BaHf0.5Ge0.5O3/SrZrO3 on SrZrO3(001) | an ML model of a dielectric-dependent hybrid + SOC (remark: this method failed a lab check) | electron barrier from the first layer into the second: -0.4 eV